Estimates, from a fitted model

Columns: ML-estimated band gap [eV]; ML-estimated volume per atom [Å³/atom]; ML-estimated volume modulus [gigapascals]; ML-estimated Debye temperature [kelvin]
CsErMgTe3: 2.12, 36.5, 20.2, 149
Hg2SrN2: 0.90, 18.03, 74, 222
Al0.05Ga0.95N: 3.43, 11.47, 201, 634
SrSb2Se4: 1.12, 28.3, 30.3, 182
Ag2GeMgSe4: 1.85, 25.2, 48.6, 191
Li2Ti2ZrO7: 3.63, 10.50, 130, 615
SiGaAgS4: 3.44, 21.4, 45.2, 275
Tl2In1.8Ga0.2SeS3 (C2/c): 2.28, 26.7, 27.7, 157